Approximate values from a learned model for real and hypothetical materials

Cs2TeCl6 (Fm-3m), (211) surface, from the bulk band edges by ML-hybrid DFT (HSE06) => electron affinity 3.37 eV